## RbZn₄Ge₇IO₂₂ (P1̄), absolute temperature 300 K
ML-r²SCAN results
κ_lat without phonon-isotope scattering: 2.9 W/mK

## RbY₅Te₁₄ (C2/c)
ML-r²SCAN+rVV10 results
shear elastic modulus: 18 GPa